# Values estimated by a neural network for materials that may not exist (not calculations)

junction between SrSn0.75Ge0.25O3 and SrTiO3 (substrate: SrTiO3(001))
functional: an ML model of a dielectric-dependent hybrid + spin-orbit coupling
remark: this method failed a lab check
valence band offset of the first layer with respect to the second layer: -0.83 eV